Compound  Theory  Remark  n at 633 nm
amorphous Ta$_{0.71}$Si$_{0.29}$O$_{2.355}$  ML-r2SCAN with HSE06's shift  a learned potential made the glass; this method failed a lab check  1.912
amorphous Al56La25Co19 oxide  ML-r2SCAN with HSE06's shift  a learned potential made the glass; this method failed a lab check  1.866
amorphous Ta$_{0.57}$Nb$_{0.43}$O$_{2.5}$  ML-r2SCAN with HSE06's shift  a learned potential made the glass; this method failed a lab check  2.119
amorphous Si$_{0.4}$B$_{0.34}$Ti$_{0.26}$O$_{1.83}$  ML-r2SCAN with HSE06's shift  a learned potential made the glass; this method failed a lab check  1.660
amorphous silicon zirconium oxynitride (Zr/(Si+Zr) = 0.26, N/(N+O) = 0.3)  ML-r2SCAN with HSE06's shift  a learned potential made the glass; this method failed a lab check  1.849
amorphous Al$_{0.63}$Ca$_{0.37}$O$_{1.315}$  ML-r2SCAN with HSE06's shift  a learned potential made the glass; this method failed a lab check  1.692
amorphous Y75Ca15Hf10 oxide  ML-r2SCAN with HSE06's shift  a learned potential made the glass; this method failed a lab check  1.970
amorphous Si$_{0.68}$Ta$_{0.32}$O$_{2.16}$  ML-r2SCAN with HSE06's shift  a learned potential made the glass; this method failed a lab check  1.657
amorphous aluminum zirconium oxynitride (Zr/(Al+Zr) = 0.07, N/(N+O) = 0.54)  ML-r2SCAN with HSE06's shift  a learned potential made the glass; this method failed a lab check  1.975
amorphous Al$_{0.46}$Ta$_{0.39}$Si$_{0.15}$O$_{1.965}$  ML-r2SCAN with HSE06's shift  a learned potential made the glass; this method failed a lab check  1.817
amorphous Sr76P14Ni10 oxide  ML-r2SCAN with HSE06's shift  a learned potential made the glass; this method failed a lab check  1.815
amorphous Si$_{0.56}$B$_{0.25}$Al$_{0.19}$O$_{1.78}$  ML-r2SCAN with HSE06's shift  a learned potential made the glass; this method failed a lab check  1.480